In place of calculations or measurements, all entries below give a machine-learned model's estimate of what the named method would yield. Some random noise has been added.

We report the ML-HSE06 incremental interstitial binding energy for an extra W atom between lattice sites added to a vacancy whose nearest neighbours include three C in silicon (remark: all defects neutral) as 3.7 eV.
Going by ML-HSE06, the pair binding energy for Sn on the B sublattice next to substitutional In on the B site in zinc-blende BAs (remark: all defects neutral) should be about 0.25 eV.
Checked the ML-r2SCAN interfacial dopant segregation energy for Nb3Ge on Si(111) with interstitial Mo at the interface (remark: an idealized interface) and got about -3.01 eV.
The predicted relaxed work of separation (cost per unit area of detaching the film, with the impurity on the more favourable face) for La(111) deposited over 9.9 S atoms per square nanometre on VB(101) (CrB structure) (remark: this method has passed no lab check, and failed one on pairs that react), using ML-r2SCAN+rVV10, is about 1.6 J/m².
Within ML-r2SCAN, the work of separation after relaxation for the RuAl(110)/α-MoB-type MoB(112) stack with 1.2e15 S atoms per square centimetre between the layers (remark: not checked against measurements) comes to about 1.50 J/m².
For the energy of segregation (dopant at the optimal interface site minus dopant in the semiconductor) for N at an interstitial site in the interfacial region of Pd2Ge/SiGe(001) (remark: an idealized interface), the ML-r2SCAN value is -2.0 eV.
Our ML-r2SCAN estimate of the segregation energy (final minus initial energy as the dopant leaves the semiconductor interior for the best interface site) for the ZrVSi/SiGe(001) heterointerface hosting S on a host lattice site (remark: an idealized interface) is -3.22 eV.
Modelling the Pd_i defect at the interface of VGe2 on Si(110) (remark: an idealized interface) with ML-r2SCAN, one finds that the segregation energy (best interface site versus semiconductor bulk, negative values favour pile-up) is about -1.82 eV.
Question: For an overlayer of In(101) on ZrO2(111) (baddeleyite structure) with an amount of F equivalent to 1/4 ML at the buried interface (remark: not checked against measurements), what is the relaxed work of adhesion in ML-r2SCAN? Answer: 0.69 J/m².
If you need the defect-pair binding energy (all species neutral, positive for attraction) for a pair of adjacent defects in rhombohedral LaAlO3 comprising Cd at a site normally held by La and the O monovacancy, ML-HSE06 gives about 3.98 eV.
Method: ML-r2SCAN+rVV10; property: relaxed film-substrate work of separation; structure: Si-ended CoSi(111) (FeSi structure) coated with Mo(110), with 0.79 ML of O at the boundary (remark: this method has passed no lab check, and failed one on pairs that react); value: 1.7 J/m².
If you need the pair dissociation energy (energy needed to split the neutral pair into isolated neutral defects) for bulk hexagonal BN containing Ni substituting for B and Ni substituting for B as nearest neighbours, ML-HSE06 gives about 0.92 eV.
